| formula | symmetry | theory | volume scaling exponent of the magnetic moment |
|---|---|---|---|
| cubic Cr₄GeS₈ | F-43m | ML-r²SCAN | 0.43 |